Surrogate-model predictions

Compound & Symmetry & Case & Method & Result \\
\hline
monoclinic hafnium dioxide & No. 14 & N–Br complex (NO–BrO) & estimated HSE06 & complex binding energy (neutral pair from neutral constituents, energy cost of separating the pair) 4.11 eV \\
corundum (aluminium oxide) & - & Fe–Ba complex (FeAl–BaAl) & ML-predicted HSE06 & complex binding energy ((Ba_Al-Fe_Al)^{-2} formed from Ba_Al^{-1} + Fe_Al^{-1}, energy cost of separating the pair) -0.15 eV \\